Rough figures, taken from calculations and perturbed at random

Task: estimate the approximate HSE06 result for a Cu atom occupying a Zn site next to S in place of one O atom in wurtzite ZnO (remark: Cu_Zn–S_O(+4) may not be converged; Cu_Zn–S_O can rearrange into a lower defect).
Answer: E(+4/+2) − E_VBM 0.26 eV

Task: estimate the approximate HSE06 result for the 1NN complex of one N atom in place of a host Se atom with the V_Se defect in 2H-WSe2.
Answer: transition level above valence band (0/-1) 0.77 eV